Si0.82Al0.09La0.09O1.251N0.439 glass by an ML model of a learned potential → dens. 2.95 g/cm³
3C-Ag(100)/cubic Cu3NbS4(110) interface by ML-r2SCAN+rVV10 with HSE06 band edges (remark: this method failed a lab check) → φBn 1.08 eV
Ge31Se24S45 glass by an ML model of a learned potential → dens. 2.91 g/cm³
NiAl(110) on Ga2O3(010) (β-gallia structure) by ML-r2SCAN+rVV10 (remark: this method failed a lab check) → work of separation W_sep 2.10 J m⁻²